Estimates, from a fitted model

# ML-estimated formation enthalpy [eV per atom]; ML-estimated bulk modulus K [GPa]; ML-estimated thermal conductivity [W/(cm K)]
Mg$_{3}$Na$_{2}$S$_{4}$O$_{12}$, -2.1 46.9 0.0236
PrTeI, -1.7 28.3 0.0097
Fe$_{2}$N$_{0.7769}$As$_{0.1371}$, -0.11 176 0.0479
Bi$_{2}$Sn$_{2}$O$_{7}$, -1.7 167 0.0290
HfLi$_{2}$Ge$_{2}$O$_{7}$, -2.6 93 0.0326
Sn$_{3}$V$_{5}$, -0.18 118 0.057
ytterbium(III) hydride, -0.51 56 0.052
Rh$_{5}$Ca, -0.13 175 0.342
In2GaF9, -2.9 21.4 0.0483
Ni2Ag3AsS5, -0.29 55 0.00478
CaNa$_{4}$Br$_{2}$O$_{2}$, -2.0 35.9 0.0205
NdCo0.25Sc0.75O2.985, -3.6 170 0.0218
Nb$_{3}$Eu$_{10}$As$_{9}$BrO$_{4}$, -1.8 58 0.0160
Pb$_{2}$P, -0.08 40.6 0.089
PbNaRb$_{2}$BrCl$_{6}$, -1.6 14.6 0.00430
Rb4B2O5, -2.3 34.5 0.0126
C6O4NiI, -0.40 14.8 0.0496
CdBa$_{3}$P$_{2}$O$_{9}$, -3.0 90 0.0184
Mo3N4, -0.44 308 0.189
Mn$_{3}$Ni$_{5}$, -0.16 146 0.400
PdSc$_{2}$, -0.69 94 0.099
HgV, 0.11 110 0.250
indium orthoarsenate, -1.7 88 0.106
ScSbS2Br2, -1.2 23.8 0.0108
Cu$_{2}$SiGeO$_{6}$, -1.9 61 0.050
Os$_{2}$Dy, -0.28 224 0.104
Cl$_{5}$P, -0.75 7.5 0.0123
IN, 0.57 10.0 0.0259
CsPO$_{4}$, -1.9 19.7 0.0126
Sn$_{3}$Pr$_{2}$NCl$_{9}$, -1.7 28.6 0.00459
I41/amd BaIr11, -0.06 260 0.334
diboron triselenide, -0.23 18.3 0.087